| Compound | Space group | Theory | Plasma frequency [eV] |
|---|---|---|---|
| Mg2 P2 Pt5 Si1 | P4/mbm | ML-r2SCAN | 4.10 |